Surrogate-model predictions

Crystal & Space group & System & Theory & Remark & Result \\
\hline
C & Fd-3m & Ti on C's site next to interstitial Cl & ML-predicted HSE06 & shallow levels aren't counted & trap level E$_t$ − E$_v$ (0/+1) 2.87 eV \\
sinoite (Si$_2$N$_2$O) & - & Cd–N defect pair (Cd$_{\mathrm{Si}}$–N$_{\mathrm{O}}$) & ML-predicted HSE06 & shallow levels aren't counted & trap level E$_t$ − E$_v$ (+1/+2) 0.79 eV \\
β-Si$_3$N$_4$ & P6$_3$/m & P–K defect pair (P$_{\mathrm{Si}}$–K$_{\mathrm{i}}$) & ML-predicted HSE06 & shallow levels aren't counted & trap level E$_t$ − E$_v$ (0/+2) 2.91 eV \\
fluorite CaF$_2$ & - & Co–H defect pair (Co$_{\mathrm{i}}$–H$_{\mathrm{i}}$) & estimated HSE06 & shallow levels aren't counted & trap level E$_t$ − E$_v$ (+2/+3) 3.11 eV \\
bixbyite In$_2$O$_3$ & - & S–O defect pair (S$_{\mathrm{O}}$–O$_{\mathrm{i}}$) & surrogate HSE06 & shallow levels aren't counted & trap level E$_t$ − E$_v$ (+2/+5) 0.91 eV \\
4H-SiC & - & Na–Si defect pair (Na$_{\mathrm{C}}$–Si$_{\mathrm{C}}$) & ML-estimated HSE06 & shallow levels aren't counted & trap level E$_t$ − E$_v$ (+2/+3) 0.44 eV \\
AlAs & - & Hf–H defect pair (Hf$_{\mathrm{Al}}$–H$_{\mathrm{i}}$) & ML-predicted HSE06 & shallow levels aren't counted & trap level E$_t$ − E$_v$ (0/+2) 0.48 eV \\
α-quartz GeO$_2$ & - & Al–S defect pair (Al$_{\mathrm{Ge}}$–S$_{\mathrm{O}}$) & ML-predicted HSE06 & shallow levels aren't counted & acceptor ionization energy (-1/0) 2.87 eV \\
bixbyite Y$_2$O$_3$ & - & Fe–Si defect pair (Fe$_{\mathrm{Y}}$–Si$_{\mathrm{Y}}$) & ML-estimated HSE06 & shallow levels aren't counted & trap level E$_t$ − E$_v$ (0/+1) 2.87 eV \\
α-quartz SiO$_2$ & - & Al–N defect pair (Al$_{\mathrm{Si}}$–N$_{\mathrm{i}}$) & ML-estimated HSE06 & shallow levels aren't counted & trap level E$_t$ − E$_v$ (+1/+2) 0.38 eV \\
α-Al$_2$O$_3$ & R$\bar{3}$c & B–N defect pair (B$_{\mathrm{Al}}$–N$_{\mathrm{O}}$) & ML-HSE06 & shallow levels aren't counted & trap level E$_t$ − E$_v$ (-3/-1) 7.8 eV \\
Si & - & Au–Zn defect pair (Au$_{\mathrm{Si}}$–Zn$_{\mathrm{Si}}$) & estimated HSE06 & shallow levels aren't counted & acceptor ionization energy (-1/0) 0.38 eV \\
tetragonal SrTiO$_3$ & I4/mcm & Fe–S defect pair (Fe$_{\mathrm{Ti}}$–S$_{\mathrm{O}}$) & ML-HSE06 & shallow levels aren't counted & trap level E$_t$ − E$_v$ (+5/+6) 0.77 eV \\
A-type La$_2$O$_3$ & - & C–Ta defect pair (C$_{\mathrm{O}}$–Ta$_{\mathrm{La}}$) & ML-predicted HSE06 & shallow levels aren't counted & trap level E$_t$ − E$_v$ (-2/0) 4.82 eV \\
HfZrO4 & Pc & Fe on Hf's site next to Sb on Zr's site, an ordered alloy & surrogate HSE06 & shallow levels aren't counted & trap level E$_t$ − E$_v$ (+1/+2) 0.62 eV \\
AlN & - & Na–Sn defect pair (Na$_{\mathrm{Al}}$–Sn$_{\mathrm{Al}}$) & ML-estimated HSE06 & shallow levels aren't counted & trap level E$_t$ − E$_v$ (0/+1) 0.79 eV \\